# Neural-network predictions for known or invented materials

* amorphous Si88Sc12 oxide: ML-r2SCAN+rVV10 (remark: a learned potential made the glass) mass density 2.4 g/cm³
* rhombohedral Ba₄IN₂ (R3̄m, rhombohedral), V_{N}⁰ center, under nitrogen-rich conditions: ML-r2SCAN formation energy 1.9 eV